| compound | space group | case | theory | remark | transition level above valence band (+1/0) [eV] |
|---|---|---|---|---|---|
| germanium nitride | P63/m | v_N defect | ML-r2SCAN with HSE06 band edges | further charges may be stable | 2.3 |
| BaSnW9Se14S18 | Pnma | S on Ba's site | ML-r2SCAN+rVV10 with HSE06 band edges | further charges may be stable | 0.1 |
| AgBi2Te3Cl | C2/c | v_Cl defect | ML-hybrid DFT (HSE06) | further charges may be stable | 0.8 |
| KH | Fm-3m | Eu on K's site | ML-r2SCAN with HSE06 band edges | further charges may be stable | 3.6 |
| gallium arsenide | F-43m | Ge_Ga defect | ML-r2SCAN with HSE06 band edges | further charges may be stable | 1.3 |
| calcium stannate | Pnma | H_i defect | ML-DD-RSH-CAM | further charges may be stable | 5.5 |
| zinc oxysulfate | P21/m | Si_Zn defect | ML-r2SCAN with HSE06 band edges | further charges may be stable | 3.5 |
| Tb3ONSe2 | C2/m | As_Se defect | ML-hybrid DFT (HSE06) | further charges may be stable; 4f levels left out | 1.0 |
| NiGaF5 | C2221 | Te_F defect | ML-hybrid DFT (HSE06) | further charges may be stable | 2.9 |
| Zr3TeO8 | P-1 | v_Te defect | ML-hybrid DFT (HSE06) | further charges may be stable | 0.9 |
| Cs3Bi7Se12 | Cm | Cs_Se defect | ML-hybrid DFT (HSE06) | further charges may be stable | 1.1 |
| Nb2PS10 | P21212 | F_S defect | ML-hybrid DFT (HSE06) | further charges may be stable | 0.5 |
| Sb2TeS2 | R3m | Te_Sb defect | ML-hybrid DFT (HSE06) | further charges may be stable | 0.9 |
| cesium potassium antimonide | Fm-3m | H_Sb defect | ML-r2SCAN+rVV10 with HSE06 band edges | further charges may be stable | 0.9 |
| Ca3HfZr2N6 | C2/m | Cr on Hf's site | ML-hybrid DFT (HSE06) | further charges may be stable | 0.1 |
| LiInTe2 | I-42d | interstitial Te | ML-hybrid DFT (HSE06) | further charges may be stable | 0.4 |